Surrogate-model predictions

Pt2Te3 (0001)/In (101) by ML-estimated r2SCAN+rVV10 -> interfacial work of separation 0.6 J/m2